Estimates from a network trained on simulations for materials that may not exist (not calculations).

formula; symmetry; case; theory; ionization energy [eV]
AlCuMg2Se4; Pmn2_1, orthorhombic; (010) face, from the bulk band edges; ML-DFT-HSE06; 6.24
Ag2O3Zr; P2_12_12_1, orthorhombic; (010) face, from the bulk band edges; ML-DFT-HSE06; 6.29
BeCO3; P6_3/m, hexagonal; (11-20) face, from the bulk band edges; ML-DFT-HSE06; 9.43
Ca3CrO6; R-3, rhombohedral; (01-12) face, from the bulk band edges; ML-DFT-r2SCAN; 4.72
O6Si2Sn; C2/c, monoclinic; (31-1) face, from the bulk band edges; ML-DFT-HSE06; 9.42
Y2ZnSe4; P63mc; (10-10) surface, from the bulk band edges; ML-DFT-HSE06; 6.09
Mn2O5S; I4_1/amd, tetragonal; (100) face, from the bulk band edges; ML-r2SCAN+U; 6.02
ordered Ge0.75Si0.25; P-4m2, tetragonal; (001) face, from the bulk band edges; ML-DFT-r2SCAN; 4.77